{"formula": "tetragonal ZrPt3Si", "sg": "P4mm, No. 99", "xc": "ML-DFT-r2SCAN", "interband ε2 (0.75 eV)": 29.9}
{"formula": "tetragonal La3Zr2Mn3Al3Zn4", "sg": "P4/mmm, No. 123", "xc": "ML-DFT-r2SCAN", "interband ε2 (0.75 eV)": 44.5}
{"formula": "tetragonal Th6Sc10Al3InPt6", "sg": "P4/mmm, No. 123", "xc": "ML-DFT-r2SCAN", "interband ε2 (0.75 eV)": 46.4}
{"formula": "orthorhombic Ni2AuZn", "sg": "Pbcm, No. 57", "xc": "ML-DFT-r2SCAN", "interband ε2 (0.75 eV)": 48.5}
{"formula": "tetragonal Ti5NbSn2", "sg": "I4/mmm, No. 139", "xc": "ML-DFT-r2SCAN", "interband ε2 (0.75 eV)": 47.8}
{"formula": "rhombohedral YMgAu4Cd2", "sg": "R-3m, No. 166", "xc": "ML-DFT-r2SCAN", "interband ε2 (0.75 eV)": 59}
{"formula": "orthorhombic Fe2Pd8Se", "sg": "Immm, No. 71", "xc": "ML-DFT-r2SCAN", "interband ε2 (0.75 eV)": 50.5}
{"formula": "Y3Mg2Pd4", "sg": "C2/m", "xc": "ML-DFT-r2SCAN", "interband ε2 (0.75 eV)": 50.2}
{"formula": "trigonal Sn2Ir12P7", "sg": "P-3, No. 147", "xc": "ML-DFT-r2SCAN", "interband ε2 (0.75 eV)": 27.5}
{"formula": "tetragonal Ti12Cu8Ni5Au5", "sg": "P4/mmm, No. 123", "xc": "ML-DFT-r2SCAN", "interband ε2 (0.75 eV)": 42.6}
{"formula": "rhombohedral ZnAg3", "sg": "R-3m, No. 166", "xc": "ML-DFT-r2SCAN", "interband ε2 (0.75 eV)": 29.7}
{"formula": "hexagonal Sc2SrZn6", "sg": "P6/mmm, No. 191", "xc": "ML-DFT-r2SCAN", "interband ε2 (0.75 eV)": 39.4}